Surrogate-model predictions for materials that may not exist.

Formula, Method, Remark, Formation energy per atom [eV atom⁻¹]
glassy 38.7B2O3·22.6Li2O·38.7SrO, ML-r2SCAN+rVV10, a learned potential made the glass, -2.76
amorphous Ti77Pd15Ca8, ML-r²SCAN, a learned potential made the glass, -0.04
glassy Al23Si37N20H20 (2.124 g/cm3), ML-r2SCAN+rVV10, a learned potential made the glass, -0.52
melt-quenched amorphous Ni87La11P2, ML-r²SCAN, a learned potential made the glass, -0.05